Estimates, from a fitted model

Columns: ML-estimated formation enthalpy [eV/atom]; ML-estimated Vickers hardness [GPa]
ScRhO3: -2.42, 13.8
O0.9Sb0.1: -0.16, 2.03
Rb2Sn2S3: -0.92, 0.86
Fe4Pd: -0.02, 3.06
K2SeS4: -0.71, 0.91
RbAlH4: -0.29, 1.11
Fe4Sn: 0.01, 3.64
Mo2P: -0.45, 11.1
orthorhombic MnCs2Te4Si (space group Fddd): -0.78, 1.07
OsMg: 0.02, 4.94
EuCo2O4: -2.08, 8.9
K3PF6: -2.81, 1.12
Sc2Sn2O7: -2.85, 14.3
Sc(AgS)3: -0.83, 1.25
GeAu: -0.01, 2.04
CsSn0.7Ge0.3I3: -1.01, 0.61
GaGd3ZnO7: -3.16, 8.5
In3Cl4: -1.05, 0.58
RbClO2F2: -1.09, 0.60
SrCsSF: -2.69, 1.55
Cs2KNdCl6: -2.48, 0.61
ordered SnSe1.2S0.8: -0.47, 1.68
CeGe2O6: -2.52, 9.3
YOs: -0.22, 2.93